# Properties predicted by machine learning for known or invented materials

| Crystal | Space group | Functional | Degree of spin polarisation at the Fermi energy [%] |
|---|---|---|---|
| Nb2Mn4Sn3C3 | C2/c | ML-r²SCAN | -5 |